{"formula": "cubic Ag6SnWS8", "sg": "F-43m", "case": "Sr_Ag center", "xc": "ML-HSE", "remark": "further charges may be stable", "transition level above valence band (+1/0) [eV]": 1.31}
{"formula": "monoclinic yttrium pyrosilicate", "sg": "P2_1/c", "case": "Cl_O center", "xc": "ML-HSE", "remark": "further charges may be stable", "transition level above valence band (+1/0) [eV]": 5.37}
{"formula": "monoclinic tin(IV) selenite", "sg": "P2_1/c", "case": "Cl_O center", "xc": "ML-r2SCAN with HSE06 band edges", "remark": "further charges may be stable", "transition level above valence band (+1/0) [eV]": 2.56}
{"formula": "tetragonal BeZnSi2P4", "sg": "I-42m", "case": "Be_i center", "xc": "ML-r2SCAN with HSE06 band edges", "remark": "further charges may be stable", "transition level above valence band (+1/0) [eV]": 1.46}
{"formula": "AgErS2", "sg": "R-3m", "case": "As on S's site", "xc": "ML-r2SCAN with HSE06 band edges", "remark": "further charges may be stable; 4f levels left out", "transition level above valence band (+1/0) [eV]": 0.45}
{"formula": "monoclinic NaBiGeS3", "sg": "P2_1/m", "case": "S_Na center", "xc": "ML-r2SCAN with HSE06 band edges", "remark": "further charges may be stable", "transition level above valence band (+1/0) [eV]": 0.57}
{"formula": "orthorhombic calcium hafnate", "sg": "Pnma", "case": "Ca_i center", "xc": "ML-r2SCAN with HSE06 band edges", "remark": "further charges may be stable", "transition level above valence band (+1/0) [eV]": 5.75}
{"formula": "rhombohedral scandium borate", "sg": "R-3c", "case": "N_O center", "xc": "ML-r2SCAN with HSE06 band edges", "remark": "further charges may be stable", "transition level above valence band (+1/0) [eV]": 1.63}
{"formula": "hexagonal cadmium telluride", "sg": "P6_3/mmc", "case": "O_Te center", "xc": "ML-r2SCAN+rVV10 with HSE06 band edges", "remark": "further charges may be stable", "transition level above valence band (+1/0) [eV]": 0.09}
{"formula": "trigonal CGT", "sg": "P-31m", "case": "vanadium incorporated on the Te sublattice", "xc": "ML-HSE", "remark": "further charges may be stable", "transition level above valence band (+1/0) [eV]": 0.16}
{"formula": "cubic scandia", "sg": "Ia-3", "case": "Br_O center", "xc": "ML-DD-RSH-CAM", "remark": "further charges may be stable", "transition level above valence band (+1/0) [eV]": 6.07}
{"formula": "tetragonal ordered Ba0.5Sr0.5Be2N2", "sg": "P4/mmm", "case": "N_Sr center", "xc": "ML-r2SCAN with HSE06 band edges", "remark": "further charges may be stable", "transition level above valence band (+1/0) [eV]": 0.72}